Read every value below as a machine-learned estimate of what the stated method would give, not as a calculation or measurement. Some random noise has been added.

Property: relaxed work of separation (impurity left on the energetically preferred surface); system: the Ru(0001)/tugarinovite-type MoO2(-101) interface after the addition of 9.9 Zr atoms per square nanometre (remark: this method has passed no lab check, and failed one on pairs that react); ML-estimated r2SCAN+rVV10 value: about 4.0 J/m2.
Based on ML-estimated r2SCAN+rVV10, the relaxed work of separation (cost per unit area of detaching the film, with the impurity on the more favourable face) for the Re(0001)/PdSi(011) (MnP structure) interface after the addition of Al at 0.38 monolayer coverage (remark: this method has passed no lab check, and failed one on pairs that react) is estimated at 3.46 J/m2.
Modelling a pair of adjacent defects in Ge comprising one Zr atom in an interstitial position and Sb occupying one Ge site (remark: all defects neutral) with ML-estimated HSE06, one finds that the binding energy is about 0.2 eV.
The work of adhesion (energy per area to part the interface into relaxed surfaces, leaving the impurity where the energy is lower) obtained with ML-estimated r2SCAN+rVV10 for a film of Ag(111) on LaAlO3(10-14) (rhombohedral perovskite structure) with N impurities at 4.9e14 cm⁻² at the interface (remark: this method failed a lab check: a work of adhesion's change between two substrates) is 0.64 J/m2.
The ML-estimated HSE06 data give the pair binding energy (energy of the isolated neutral defects minus that of the neutral pair) for the nearest-neighbour pair of the H_O substitutional defect and an empty O lattice site in HfZrO4 as about 1.98 eV.
The ML-estimated r2SCAN value of the interfacial segregation energy (energy at the preferred interface site, taking the semiconductor interior as zero) for C substituting for Ge at the junction of Ru2Si and Ge(111) (remark: an idealized interface) is -0.4 eV.
Note on the Ni_Ge substitutional defect and La occupying one Ge site in adjacent positions in the SiGe lattice: binding energy (drop in energy from two distant neutral defects to one neutral pair) with ML-estimated HSE06 is 1.41 eV.
With ML-estimated r2SCAN, the interface segregation energy for Mg substituting for Si in the interfacial region of Yb/Si(111) (remark: an idealized interface) is -1.26 eV.
Turning to a single As2GeV defect in Si (remark: all defects neutral), the ML-estimated HSE06 total binding energy amounts to about 3.81 eV.
What does ML-estimated r2SCAN give for the minimum segregation energy (interface minus semiconductor interior, at the most favourable site) of an interface between Y2In (relaxed from COD 1539401) and Si(111) containing Mg at a site normally held by Si (remark: an idealized interface)? -3.21 eV.
Going by ML-estimated HSE06, the binding energy (energy released when two neutral defects form a neutral pair) for a complex of the Cl_i defect and Ni at an interstitial site at nearest-neighbour separation in silicon should be 0.7 eV.
For the Ru(0001)/HfO2(001) (tetragonal zirconia structure) interface with H at a dose of 1.3e15 cm^-2 (remark: this method failed a lab check: a work of adhesion's change between two substrates), ML-estimated r2SCAN+rVV10 gives the impurity-modified work of separation as about 0.5 J/m2.
System: Zn at an interstitial site at the interface between ScGe and Ge(111) (remark: an idealized interface); functional: ML-estimated r2SCAN; dopant segregation energy (positive if the dopant prefers the semiconductor interior to every interface site): about -1.6 eV.
Modelling the B_Ge substitutional defect at an interface site in the Ni3Si/Ge(001) stack (remark: an idealized interface) with ML-estimated r2SCAN, one finds that the best-site segregation energy (interface minus semiconductor interior) is -1.6 eV.
Using ML-estimated HSE06, we find that the pair binding energy for the Ba_Si substitutional defect and the Ta_i defect on neighbouring sites in SiGe (remark: all defects neutral) is 2.5 eV.
